Machine-learning estimates, not calculations

alpha-quartz SiO2, nearest-neighbor pair of a C atom at an interstitial site and Nb on the Si site by ML-estimated HSE06 → stabilization energy of the pair in Nb_Si(0) + C_i(0) → Nb_Si–C_i(0) 1.9 eV